Properties predicted by machine learning for possibly hypothetical materials:

C4 Fe6 O12 P3 [P21/c, #14] / ML-r²SCAN+U / compression modulus 70 GPa
B2 S6 Sr3 [C2/c, #15], N_B defect / ML-r²SCAN with HSE06 band edges (remark: further charges may be stable) / (+/0) charge transition level above the VBM 0.8 eV
Bi1 Na1 O8 S2 [P21/m, #11] / ML-r2SCAN meta-GGA / hole effective mass 4 m0
In0.375Al0.3125Ga0.3125As/MgS heterojunction on a (001) InP substrate / ML-HSE06+SOC (remark: this method failed a lab check) / valence band offset Ev(In0.375Al0.3125Ga0.3125As) − Ev(MgS) 2.2 eV
cubic LaRu2 (110)/cubic Na2Se (111) contact / ML-r²SCAN+rVV10 with HSE06 band edges (remark: this method failed a lab check) / electron injection barrier 0.1 eV
glassy TeO1.66N0.226 / ML-r2SCAN meta-GGA (remark: a learned potential made the glass) / predicted energy gap including band tails 2.1 eV
Al2 B1 Rh6 [Fmm2, #42] / ML-r2SCAN meta-GGA / compression modulus 233 GPa
Ru(0001) on Si-ended W5Si3(110) (W5Si3 structure) / ML-r²SCAN+rVV10 (remark: this method failed a lab check) / separation work 4.4 J/m^2
Bi1 K1 Na2 [Fm-3m, #225] / ML-r²SCANh / static dielectric constant 17
amorphous Hf46Mo40Sr14 oxide / ML-r²SCAN with HSE06's shift (remark: a learned potential made the glass; this method failed a lab check) / predicted Tauc band gap 4.1 eV
O11 Sc2 Si4 [C2/c, #15] / ML-r2SCAN meta-GGA (remark: without LO-TO splitting) / top zone-centre optical mode 1170 1/cm
crystalline NbAlN2 on a ZrO2 substrate / ML-r2SCAN meta-GGA (remark: a learned potential made the glass; this method failed a lab check) / Φm,eff 3.8 eV
Ga3 La1 [P63/mmc, #194] / ML-r2SCAN meta-GGA / predicted E_gap 0.0 eV
AlGaN2 (10-10) with a ScPd3 overlayer / ML-r2SCAN meta-GGA / specific interface energy γi 0.9 J/m^2
Fe1 V8 [R-3, #148] / ML-DFT (PBEsol) / ρ(300 K) 29 μΩ cm
S1 Sb2 Te2 [R3m, #160] / ML-rev-vdW-DF2 / predicted E_gap 0.3 eV
Cs2Hg2SnBr4 [I4/mmm] / ML-r²SCAN+rVV10 / intraband plasma frequency 2.0 eV
Mn2 Po1 Sb1 [P-6m2, #187] / ML-r2SCAN meta-GGA / heat of formation -0.2 eV atom⁻¹
ZnS (110) with a TaNi2Ga overlayer / ML-r2SCAN meta-GGA / specific interface energy γi 0.9 J/m^2
Ag1 Mg2 Pd1(111) [Fm-3m, #225] / ML-r2SCAN meta-GGA / surface energy per unit area 1.2 J/m^2
La2Pd2O5 [P42/m], N on O's site / ML-r²SCAN with HSE06 band edges (remark: further charges may be stable) / (0/-) charge transition level above the VBM 1.6 eV
cubic LaPb3 (111)/antifluorite K2S (111) contact / ML-r²SCAN+rVV10 with HSE06 band edges (remark: this method failed a lab check) / electron injection barrier 0.7 eV
glassy Ta0.61Al0.25Ba0.14O1.36N0.453 / ML-r²SCAN+rVV10 (remark: a learned potential made the glass) / E 104 GPa
glassy (HfO2)0.509(La2O3)0.183(TiO2)0.308 / ML-r²SCAN+rVV10 (remark: a learned potential made the glass) / E_form -3.7 eV atom⁻¹
Hf2 La1 N10 Nb2 Sc3 [P1, #1] / ML-r2SCAN meta-GGA / heat of formation -1.7 eV atom⁻¹
Cd12 S16 Sn1 Zn3 [I-43m, #217], Pd_S defect / ML-r2SCAN meta-GGA (remark: further charges may be stable) / (+/0) charge transition level above the VBM 0.5 eV
CdCN2 (cadmium carbodiimide) [R-3m, #166], Ag_Cd defect / ML-DD-RSH-CAM (remark: further charges may be stable) / (0/-) charge transition level above the VBM 1.3 eV
B4 Ba1 O12 Sb2 [Pnnm, #58] / ML-HSE06 hybrid DFT / predicted E_gap 5.5 eV
Fe4 Ge4 Sc1 Ti2 [Immm, #71] / ML-r2SCAN meta-GGA / intraband plasma frequency 1.7 eV
Zr impurity in Mo at T = 400 K / ML-r2SCAN meta-GGA / GB segregation free energy -0.7 eV
Sr3Mg2Zn6Ga6Rh4 [P3m1] / ML-r2SCAN meta-GGA / intraband plasma frequency 4.2 eV
1L GeS/Pb (100) / ML-r²SCAN+rVV10 / unrelaxed W_sep 0.4 J/m^2